Neural-network predictions for real and hypothetical materials:

Q: What does ML-r²SCAN+rVV10 with HSE06 band edges give for SnO2(100) covered by MgMoO4(110)?
A: The valence band discontinuity ΔEv (positive if higher in the film) is 0.24 eV.